Estimated by a model fitted to DFT

| crystal | method | remark | result |
|---|---|---|---|
| LaNi2(111) (Fd-3m) on cadmium(0001) (P63/mmc) | surrogate r2SCAN+rVV10 | - | work per unit area to separate the interface into two free surfaces 1.67 J/m^2 |
| Pnma HfSi(210) on Pbam Ru5Si3(010) | surrogate r2SCAN+rVV10 | - | work per unit area to separate the interface into two free surfaces 3.48 J/m^2 |
| ruthenium(0001)–TiSi-terminated pentatitanium trisilicide (0001) interface | surrogate r2SCAN+rVV10 | this method has passed no lab check, and failed one on pairs that react | reversible work per unit area to separate the interface into two free surfaces 5.32 J/m^2 |
| RuAl2(101) (Fddd) on calcium carbonate (10-14) (R-3c) | surrogate r2SCAN+rVV10 | - | work per unit area to separate the interface into two free surfaces 0.85 J/m^2 |
| cobalt digermanide (201) (Cmce) on rhodium(110) (Fm-3m) | surrogate r2SCAN+rVV10 | - | work per unit area to separate the interface into two free surfaces 4.05 J/m^2 |
| lead(001)–iridium oxide (100) interface | surrogate r2SCAN+rVV10 | this method has passed no lab check, and failed one on pairs that react | reversible work per unit area to separate the interface into two free surfaces 1.73 J/m^2 |
| tantalum nitride (10-11) (P-6m2) on Pt2B(0001) (P63/mmc) | surrogate r2SCAN+rVV10 | - | work per unit area to separate the interface into two free surfaces 4.64 J/m^2 |
| platinum(001)–zirconium monosilicide (210) interface | surrogate r2SCAN+rVV10 | this method has passed no lab check, and failed one on pairs that react | reversible work per unit area to separate the interface into two free surfaces 4.53 J/m^2 |
| Pd(001) on Ta2O5(110) (B-type pentoxide structure) | surrogate r2SCAN+rVV10 | this method failed a lab check: a work of adhesion's change between two substrates | reversible work per unit area to separate the interface into two free surfaces 1.27 J/m^2 |
| Ta2GaC(0001) (P63/mmc) on indium niobate (010) (P2/c) | surrogate r2SCAN+rVV10 | this method failed a lab check: work of separation | work per unit area to separate the interface into two free surfaces 2.84 J/m^2 |
| platinum diselenide (0001) (P-3m1) on SrTl(111) (Pm-3m) | surrogate r2SCAN+rVV10 | - | work per unit area to separate the interface into two free surfaces 1.14 J/m^2 |
| Ni3Sn4(001) (C2/m) on gallium germanium telluride (0001) (R-3m) | surrogate r2SCAN+rVV10 | this method failed a lab check: work of separation | work per unit area to separate the interface into two free surfaces 0.44 J/m^2 |